These calculated values have been blurred a little, so none is exact

approximate DFT-HSE06 predicts that La substituting for Hf next to a Cu interstitial in m-hafnium oxide has a transition level ε(+1/0) measured from the VBM of 3.15 eV.